Approximate values: calculated results with some random noise added.

The approximate HSE06 + spin-orbit coupling prediction for the conduction band discontinuity ΔEc (positive if higher in ZnTe) of Zn0.625Cd0.375Se0.4375Te0.5625/ZnTe on GaSb(001) is about 0.80 eV.
In approximate HSE, the binding energy of the complex (neutral pair from neutral constituents, isolated defects minus complex) associated with a substitutional As atom complexed with a substitutional Si atom (As_C–Si_C) in C (carbon) (Fd-3m) is about -1.57 eV.
Within approximate HSE, the (0/-1) defect level below the bottom of the conduction band for Si at the In position complexed with an In-site vacancy (Si_In–V_In) in zinc-blende indium phosphide (remark: Si_In–v_In can rearrange into a lower defect) comes to 1.0 eV.
The value we adopt for the approximate HSE06 + spin-orbit coupling valence band discontinuity ΔEv (positive if higher in In0.625Ga0.375As0.8125P0.1875) of In0.625Ga0.375As0.8125P0.1875/InP on InP(001) is about 0.12 eV.
In the case of As at the Si position complexed with P at the Ge position (As_Si–P_Ge) in zinc-blende Si0.5Ge0.5 (long-range-ordered alloy) (remark: As_Si–P_Ge can rearrange into a lower defect), the binding energy of the complex (Fermi energy at the conduction band edge, isolated defects minus complex) from approximate HSE is 0.60 eV.
What does approximate r²SCAN give for the three-dimensional diffusion barrier (upper limit) of diffusion of interstitial Ni in monoclinic zirconia (q = 0)? 3.1 eV.
Turning to Mg on Hf's site next to interstitial H in HfO2 (Pca21) (remark: the host may rearrange around Mg_Hf–H_i(+1)), the approximate PBE0 (+1/-1) defect level above the top of the valence band amounts to about 1.6 eV.
Modelling the K0.5Ag0.5Ta0.75Nb0.25O3/LaScO3 heterojunction, coherently strained to (001)-oriented GdScO3 (remark: this method failed a lab check: barrier for electrons) with approximate dielectric-dependent hybrid + spin-orbit coupling, one finds that the conduction band discontinuity ΔEc (positive if higher in LaScO3) is 2.64 eV.
Density functional theory with approximate HSE puts the binding energy of the complex (Fermi energy at the conduction band edge, isolated defects minus complex) for Zn at the Ga position complexed with Zr at the Ga position (Zn_Ga–Zr_Ga) in beta-gallium oxide at 0.71 eV.
The approximate HSE data give the (+1/0) defect level above the top of the valence band for F at the S position complexed with O at the S position (F_S–O_S) in molybdenite (molybdenum disulfide) (P6_3/mmc) as 0.6 eV.
Within the approximate r²SCAN approximation, the metastable (-1/-2) defect level above the top of the valence band for F at the O position complexed with Ti at the Hf position (F_O–Ti_Hf) in HfSiO4 (hafnium silicate) (I4_1/amd) takes the value 5.80 eV.
For reference, the approximate r²SCAN+rVV10 unrelaxed work of separation W_sep for the PdTe2/ML SnSe junction is about 0.16 J m-2.
If approximate PBE0 is used for Si on the N site complexed with Ti at the Si position (Si_N–Ti_Si) in β-silicon nitride, the resulting (+2/+1) defect level above the top of the valence band is 2.59 eV.
The (-2/-4) defect level above the top of the valence band obtained with approximate r²SCAN for Ga at the Hf position complexed with N at the O position (Ga_Hf–N_O) in ordered Hf0.5Zr0.5O2 (Pc, long-range-ordered alloy) (remark: Ga_Hf–N_O(-4) can rearrange into a lower defect; some electrons of Ga_Hf–N_O(-4) may be the host's own; the host may rearrange around Ga_Hf–N_O(-4)) is about 4.29 eV.
The approximate HSE prediction for the interfacial segregation energy relative to bulk Si0.25Ge0.75 of Cl as an interstitial at the interface of Ge on Si0.25Ge0.75(001) (1.59×10¹⁴ per cm²) (remark: another sort of site lies lower; the alloy is an ordered stand-in) is -0.1 eV.
Our approximate r²SCAN+rVV10 estimate of the unrelaxed work of separation W_sep for the Co(0001)/ML PbI2 junction (remark: the sheet didn't stay whole) is about 1.4 J m-2.
